Machine-learning estimates, not calculations

wurtzite aluminum nitride, Na-on-Al substitution paired with a Si-on-Al substitution (Na_Al–Si_Al) by ML-hybrid DFT (HSE06) → binding energy (positive if they attract) (Na_Al(+1) + Si_Al(+1) → Na_Al–Si_Al(+2)) 0.01 eV
4H-silicon carbide, Si-site vacancy paired with the Cr interstitial (V_Si–Cr_i) by ML-hybrid DFT (HSE06) → binding energy (positive if they attract) (Fermi level at mid-gap) 4.2 eV
beta-Si3N4 (P63/m), Zr on Si's site next to interstitial Li by ML-estimated hybrid DFT (HSE06) → binding energy (positive if they attract) (Zr_Si(-1) + Li_i(-1) → Zr_Si–Li_i(-2)) 0.79 eV
BN (F-43m), La on B's site next to P on B's site by estimated hybrid DFT (HSE06) → binding energy (positive if they attract) (La_B(0) + P_B(+2) → La_B–P_B(+2)) 0.35 eV
monoclinic zirconium dioxide (P2_1/c, monoclinic), K-on-Zr substitution paired with the vanadium interstitial by ML-predicted hybrid DFT (HSE06) → binding energy (positive if they attract) (K_Zr(0) + vanadium_i(+3) → K_Zr–vanadium_i(+3)) 0.47 eV
rutile SnO2 (P42/mnm), B on Sn's site next to N on O's site by ML-hybrid DFT (HSE06) → binding energy (positive if they attract) (B_Sn(-1) + N_O(+4) → B_Sn–N_O(+3)) 3.7 eV
monoclinic hafnia, Y-on-Hf substitution paired with a Hf-site vacancy (Y_Hf–V_Hf) by ML-predicted hybrid DFT (HSE06) → binding energy (positive if they attract) (Y_Hf(-1) + v_Hf(-2) → Y_Hf–v_Hf(-3)) 0.09 eV
alpha-aluminum oxide, B-on-Al substitution paired with a W-on-Al substitution (B_Al–W_Al) by ML-estimated hybrid DFT (HSE06) → binding energy (positive if they attract) (Fermi level at mid-gap) 0.47 eV
beta-gallium(III) oxide (C2/m, monoclinic), In-on-Ga substitution paired with a Si-on-O substitution (In_Ga–Si_O) by ML-hybrid DFT (HSE06) → binding energy (positive if they attract) (In_Ga(0) + Si_O(0) → In_Ga–Si_O(0)) -0.02 eV
HfZrO4 (Pc), F on O's site next to Zn on Zr's site, an ordered alloy by surrogate hybrid DFT (HSE06) → binding energy (positive if they attract) (Fermi level at mid-gap) 0.84 eV
hexagonal lanthana, Al-on-La substitution paired with a Be-on-La substitution (Al_La–Be_La) by estimated hybrid DFT (HSE06) → binding energy (positive if they attract) (Al_La(+1) + Be_La(+1) → Al_La–Be_La(+2)) 0.53 eV
bixbyite indium(III) oxide, Hf-on-In substitution paired with the Co interstitial (Hf_In–Co_i) by ML-predicted hybrid DFT (HSE06) → binding energy (positive if they attract) (Hf_In(+1) + Co_i(+2) → Hf_In–Co_i(+3)) -0.82 eV
α-gallium nitride, In-on-Ga substitution paired with the Cl interstitial (In_Ga–Cl_i) by surrogate hybrid DFT (HSE06) → binding energy (positive if they attract) (In_Ga(0) + Cl_i(0) → In_Ga–Cl_i(0)) 0.13 eV
rhombohedral perovskite LAO, Ca-on-La substitution paired with an Y-on-La substitution (Ca_La–Y_La) by ML-predicted hybrid DFT (HSE06) → binding energy (positive if they attract) (Ca_La(0) + Y_La(0) → Ca_La–Y_La(0)) 0.06 eV
alpha-quartz GeO2 (P3121), Ca on Ge's site next to N on O's site by estimated hybrid DFT (HSE06) → binding energy (positive if they attract) (Ca_Ge(0) + N_O(+1) → Ca_Ge–N_O(+1)) 3.06 eV
InGaZnO4 (IGZO) (P2/m, monoclinic), Ge-on-Zn substitution paired with the N interstitial (Ge_Zn–N_i), ordered alloy phase by ML-predicted hybrid DFT (HSE06) → binding energy (positive if they attract) (Ge_Zn(+2) + N_i(+2) → Ge_Zn–N_i(+4)) -1.67 eV